Surrogate-model predictions

Within estimated HSE06, Ti on Ga's site next to Zr on Zn's site in crystalline InGaZnO4, with Ga and Zn ordered in rows is found to have a binding energy with pair and constituents neutral of -0.45 eV.
Beryllium in place of one indium atom next to substitutional nitrogen on the oxygen sublattice in bixbyite In2O3 was studied in ML-HSE06, where its binding energy of the pair in charge state +2 equals 2.83 eV.
Within ML-predicted HSE06, the As_Sc-Li_i complex in bixbyite Sc2O3 is found to have a binding energy (positive if they attract) (As_Sc(0) + Li_i(+1) → As_Sc–Li_i(+1)) of 0.42 eV.
Within estimated HSE06, the first-neighbour pair formed by the H_i defect and the Sn-on-Al substitution in rhombohedral LaAlO3 is found to have a charge-neutral pair binding energy of 2.3 eV.